{"formula": "La12Ni5Mg", "sg": "Immm", "xc": "ML-r2SCAN", "product of bulk resistivity and mean free path (ρ0λ) along the optimal axis [×10⁻¹⁶ Ω m²]": 26.0}
{"formula": "rhombohedral Mg₆Ga₄Sn₃Pd₈", "sg": "R3̄m, no. 166", "xc": "ML-r2SCAN", "product of bulk resistivity and mean free path (ρ0λ) along the optimal axis [×10⁻¹⁶ Ω m²]": 12.5}
{"formula": "hexagonal Sc₆NiSb₂", "sg": "P6̄2m, no. 189", "xc": "ML-r2SCAN", "product of bulk resistivity and mean free path (ρ0λ) along the optimal axis [×10⁻¹⁶ Ω m²]": 13.7}
{"formula": "VAg6Mg", "sg": "P4/mmm", "xc": "ML-r2SCAN", "product of bulk resistivity and mean free path (ρ0λ) along the optimal axis [×10⁻¹⁶ Ω m²]": 17.6}